Surrogate-model predictions

Task: estimate the estimated HSE06 hybrid DFT result for the silicon–tellurium complex (Si(As)–Te(As)) in zincblende GaAs.
Answer: binding energy (Si(As)^{-} + Te(As)^{+} ⇌ (Si(As)–Te(As))^{0}, > 0 is attractive) 0.28 eV

Q: What does surrogate HSE06 hybrid DFT give for the lithium–sodium complex (Li(Ga)–Na(i)) in β-Ga2O3 [C2/m]?
A: The binding energy (neutral defects, > 0 is attractive) is 3.95 eV.

Task: estimate the surrogate HSE06 hybrid DFT result for an oxygen interstitial adjacent to a vanadium interstitial in diamond-cubic Ge.
Answer: binding energy (O(i)^{0} + vanadium(i)^{2+} ⇌ (O(i)–vanadium(i))^{2+}, > 0 is attractive) 0.51 eV

Task: estimate the ML-predicted HSE06 hybrid DFT result for interstitial H next to interstitial Li in wurtzite GaN [P63mc].
Answer: binding energy (neutral defects, > 0 is attractive) 1.75 eV

Q: What does surrogate HSE06 hybrid DFT give for the oxygen–oxygen complex (O(Ge)–O(Ge)) in zincblende Si0.5Ge0.5 [F-43m] (modeled as an ordered alloy)?
A: The binding energy (Fermi level at the valence band maximum, > 0 is attractive) is 0.91 eV.

Task: estimate the estimated HSE06 hybrid DFT result for P on O's site next to Sn on Zn's site in wurtzite ZnO [P63mc].
Answer: binding energy (P(O)^{-} + Sn(Zn)^{2+} ⇌ (P(O)–Sn(Zn))^{+}, > 0 is attractive) 1.64 eV

Task: estimate the surrogate HSE06 hybrid DFT result for the fluorine–scandium complex (F(S)–Sc(Mo)) in molybdenite (MoS2) [P63/mmc].
Answer: binding energy (F(S)^{0} + Sc(Mo)^{2-} ⇌ (F(S)–Sc(Mo))^{2-}, > 0 is attractive) 1.07 eV

Q: What does ML-predicted HSE06 hybrid DFT give for P on Zn's site next to Se on O's site in InGaZnO4 [P2/m] (an ordered alloy)?
A: The binding energy (P(Zn)^{3+} + Se(O)^{2+} ⇌ (P(Zn)–Se(O))^{5+}, > 0 is attractive) is -1.26 eV.

Q: What does ML-predicted HSE06 hybrid DFT give for Cl on C's site next to interstitial Na in 3C-SiC [F-43m]?
A: The binding energy (Fermi level in the middle of the gap, > 0 is attractive) is -0.93 eV.

Q: What does surrogate HSE06 hybrid DFT give for Si on La's site next to interstitial Fe in hexagonal La2O3 [P-3m1]?
A: The binding energy (neutral defects, > 0 is attractive) is 0.9 eV.

Q: What does estimated HSE06 hybrid DFT give for the arsenic–lanthanum complex (As(O)–La(Hf)) in monoclinic HfO2 [P21/c]?
A: The binding energy (As(O)^{+} + La(Hf)^{-} ⇌ (As(O)–La(Hf))^{0}, > 0 is attractive) is 0.83 eV.

Q: What does ML-HSE06 hybrid DFT give for the silver–nitrogen complex (Ag(W)–N(S)) in 2H-WS2 [P63/mmc]?
A: The binding energy (Ag(W)^{2-} + N(S)^{-} ⇌ (Ag(W)–N(S))^{3-}, > 0 is attractive) is -0.72 eV.

Q: What does ML-predicted HSE06 hybrid DFT give for the lithium–vacancy complex (Li(Al)–V(Al)) in corundum (Al2O3)?
A: The binding energy (neutral defects, > 0 is attractive) is 1.45 eV.

Task: estimate the estimated HSE06 hybrid DFT result for Mg on In's site next to interstitial O in bixbyite In2O3 [Ia-3].
Answer: binding energy (neutral defects, > 0 is attractive) 1.4 eV

Q: What does ML-HSE06 hybrid DFT give for the niobium–tantalum complex (Nb(Sn)–Ta(Sn)) in tetragonal rutile SnO2?
A: The binding energy (Nb(Sn)^{+} + Ta(Sn)^{+} ⇌ (Nb(Sn)–Ta(Sn))^{2+}, > 0 is attractive) is -0.22 eV.

Task: estimate the ML-estimated HSE06 hybrid DFT result for Zr on Al's site next to Zr on Al's site in zinc-blende AlAs [F-43m].
Answer: binding energy (Zr(Al)^{+} + Zr(Al)^{+} ⇌ (Zr(Al)–Zr(Al))^{2+}, > 0 is attractive) -0.21 eV

Task: estimate the ML-estimated HSE06 hybrid DFT result for Ca on B's site next to Hf on B's site in cubic BAs [F-43m].
Answer: binding energy (Fermi level in the middle of the gap, > 0 is attractive) 0.52 eV

Task: estimate the ML-predicted HSE06 hybrid DFT result for the scandium–vacancy complex (Sc(Hf)–V(Zr)) in ordered Hf0.5Zr0.5O2 [Pc] (modeled as an ordered alloy).
Answer: binding energy (Sc(Hf)^{-} + V(Zr)^{0} ⇌ (Sc(Hf)–V(Zr))^{-}, > 0 is attractive) 0.35 eV

Q: What does ML-estimated HSE06 hybrid DFT give for the carbon–indium complex (C(Zr)–In(Zr)) in m-ZrO2?
A: The binding energy (C(Zr)^{+} + In(Zr)^{0} ⇌ (C(Zr)–In(Zr))^{+}, > 0 is attractive) is 0.88 eV.

Q: What does ML-estimated HSE06 hybrid DFT give for the sodium–lithium complex (Na(Al)–Li(i)) in w-AlN?
A: The binding energy (Na(Al)^{0} + Li(i)^{+} ⇌ (Na(Al)–Li(i))^{+}, > 0 is attractive) is 0.73 eV.

Q: What does ML-predicted HSE06 hybrid DFT give for the carbon–calcium complex (C(O)–Ca(Si)) in alpha-quartz SiO2?
A: The binding energy (Fermi level at the conduction band minimum, > 0 is attractive) is -2.77 eV.

Task: estimate the ML-predicted HSE06 hybrid DFT result for Al on Si's site next to Be on Si's site in diamond cubic Si [Fd-3m].
Answer: binding energy (Fermi level at the conduction band minimum, > 0 is attractive) -1.14 eV

Task: estimate the ML-predicted HSE06 hybrid DFT result for the tungsten–potassium complex (W(Hf)–K(i)) in zircon-type HfSiO4.
Answer: binding energy (W(Hf)^{2-} + K(i)^{+} ⇌ (W(Hf)–K(i))^{-}, > 0 is attractive) 1.9 eV

Task: estimate the ML-predicted HSE06 hybrid DFT result for the indium–oxygen complex (In(Ge)–O(i)) in argutite (GeO2).
Answer: binding energy (In(Ge)^{0} + O(i)^{+} ⇌ (In(Ge)–O(i))^{+}, > 0 is attractive) 0.77 eV